# Predictions of a model fitted to DFT for possibly hypothetical materials

[an ML model of the study of adsorption in HSE06+D4 (starting from r2SCAN's structures)] Ta2ZnSn (P4/mmm), (211) surface: adsorption energy of oxygen from HSE06 with the D4 dispersion correction = -2.35 eV